1. IrSn on ZnS(110): ML-r²SCAN interfacial energy σ 1.1 J m⁻²
2. W, dilute S impurity: ML-r²SCAN solution energy relative to the elemental solute 2.8 eV
3. amorphous Al52Ba48 oxide: ML-r²SCAN+rVV10 (remark: a learned potential made the glass) ΔE_form -3.2 eV/atom
4. Cd3NiBiTe2 (R3m), (0001) surface: an ML model of the study of adsorption in HSE06+D4 (starting from r²SCAN's structures) F adsorption energy (HSE06+D4) 0.0 eV
5. Mg3CaSiN4 (I41/a, tetragonal): ML-r²SCAN high-frequency dielectric constant 4.6
6. Hg2Tl2Rb3At4I (C2/m, monoclinic): ML-r²SCAN+rVV10 effective mass of a hole (m*h) 0.9 m_e
7. non-crystalline Ta0.64Mg0.23Y0.13O2.02: ML-r²SCAN (remark: a learned potential made the glass) dielectric constant κ (static) 17
8. AlAs0.625Sb0.375/Al0.3125Ga0.6875Sb on GaSb(001): ML-HSE06 + SOC (remark: this method failed a lab check) barrier height for holes going from AlAs0.625Sb0.375 to Al0.3125Ga0.6875Sb -0.5 eV
9. ZrAgZn11 (C2/m): ML-r²SCAN predicted band gap 0.0 eV
10. NbTaO2N2 (C2/m, monoclinic): ML-r²SCAN predicted band gap 2.3 eV
11. Zn2GeS4 (P-42m, tetragonal): ML-HSE high-frequency dielectric constant 5.3
12. CdCs2Te2(110) (Ibam, orthorhombic), from the bulk band edges: ML-HSE VBM depth below vacuum 3.5 eV